At the ML-r²SCAN level, La$_{6}$Al$_{5}$GaO$_{18}$ (R$\bar{3}$m) shows an orientation-averaged linear expansion coefficient α(300 K) of 9 ×10⁻⁶ K⁻¹.
At the ML-r²SCAN level, IrPt (P4/mmm) shows an orientation-averaged linear expansion coefficient α(300 K) of 8 ×10⁻⁶ K⁻¹.
According to ML-r²SCAN, MgPdBi (F$\bar{4}$3m) has an orientation-averaged linear expansion coefficient α(300 K) of 15 ×10⁻⁶ K⁻¹.
At the ML-r²SCAN level, Al$_{2}$GeSe (I$\bar{4}$2d) shows an orientation-averaged linear expansion coefficient α(300 K) of 7 ×10⁻⁶ K⁻¹.
At the ML-r2SCAN, quasi-harmonic to first order level, C5H6O4Zn (P2/c) shows a direction-averaged linear expansion coefficient α$_{L}$(300 K) computed with the r2SCAN functional of 17 ×10⁻⁶ K⁻¹.
According to ML-r²SCAN, Mg3LaRhO6 (R-3c) has an orientation-averaged linear expansion coefficient α(300 K) of 12 ×10⁻⁶ K⁻¹.
At the ML-r²SCAN level, Ca2Al3Si5 (Pm-3m) shows an orientation-averaged linear expansion coefficient α(300 K) of 16 ×10⁻⁶ K⁻¹.
According to ML-r2SCAN+rVV10, quasi-harmonic to first order, Sc$_{2}$AgTe (P6$_{3}$/mmc) has a direction-averaged linear expansion coefficient α$_{L}$(300 K) computed with the r2SCAN functional of 14 ×10⁻⁶ K⁻¹.
According to ML-r2SCAN, quasi-harmonic to first order, SrNdAl$_{3}$O$_{7}$ (Cmm2) has a direction-averaged linear expansion coefficient α$_{L}$(300 K) computed with the r2SCAN functional of 7 ×10⁻⁶ K⁻¹.
According to ML-r2SCAN, quasi-harmonic to first order, Ti3Cd2O (P4132) has a direction-averaged linear expansion coefficient α$_{L}$(300 K) computed with the r2SCAN functional of 11 ×10⁻⁶ K⁻¹.
At the ML-r2SCAN, quasi-harmonic to first order level, Ba$_{9}$Na$_{4}$Li$_{8}$Sn$_{6}$N$_{18}$ (P$\bar{1}$) shows a direction-averaged linear expansion coefficient α$_{L}$(300 K) computed with the r2SCAN functional of 15 ×10⁻⁶ K⁻¹.
At the ML-r²SCAN level, YCo$_{12}$F$_{6}$ (R$\bar{3}$m) shows an orientation-averaged linear expansion coefficient α(300 K) of 14 ×10⁻⁶ K⁻¹.
At the ML-r2SCAN, quasi-harmonic to first order level, Sc$_{6}$Al$_{3}$Ni$_{2}$HgRu (Cmmm) shows a direction-averaged linear expansion coefficient α$_{L}$(300 K) computed with the r2SCAN functional of 11 ×10⁻⁶ K⁻¹.
According to ML-r2SCAN, quasi-harmonic to first order, CdHfO$_{3}$ (R$\bar{3}$c) has a direction-averaged linear expansion coefficient α$_{L}$(300 K) computed with the r2SCAN functional of 6 ×10⁻⁶ K⁻¹.
According to ML-r2SCAN, quasi-harmonic to first order, La3TaO7 (C2221) has a direction-averaged linear expansion coefficient α$_{L}$(300 K) computed with the r2SCAN functional of 5 ×10⁻⁶ K⁻¹.
At the ML-r2SCAN, quasi-harmonic to first order level, YThAs$_{2}$ (R$\bar{3}$m) shows a direction-averaged linear expansion coefficient α$_{L}$(300 K) computed with the r2SCAN functional of 9 ×10⁻⁶ K⁻¹.